Machine-learning estimates, not calculations

- film of tetragonal TiAl<sub>3</sub>(101) on cubic HfO<sub>2</sub>(110): ML-estimated r2SCAN+rVV10 (remark: this method failed a lab check: work of separation) work per unit area to separate the interface into two free surfaces 2.1 J m⁻²
- Fm-3m Al(111) on Pmmn TaNi3(100): ML-estimated r2SCAN+rVV10 work per unit area to separate the interface into two free surfaces 3.9 J m⁻²